Estimated by a model fitted to DFT

- monoclinic ZrO2 [P21/c], Mg on Zr's site next to interstitial Cr: ML-predicted HSE06 (remark: shallow levels aren't counted) transition level above valence band (-1/-2) 4.48 eV
- monoclinic HfO2 [P21/c], interstitial Cu next to interstitial H: ML-HSE06 binding energy (positive if they attract) (Cu_i(-1) + H_i(-1) → Cu_i–H_i(-2)) 0.15 eV
- 4H-SiC [P63mc], Si on C's site next to a vacancy of Si: ML-predicted HSE06 (remark: shallow levels aren't counted) transition level above valence band (+2/+1) 0.34 eV